Surrogate-model predictions

compound; case; theory; association energy (positive = bound) for neutral defects [eV]
m-hafnium dioxide; (Be_i + B_Hf) complex; ML-estimated hybrid DFT (HSE06); 5.36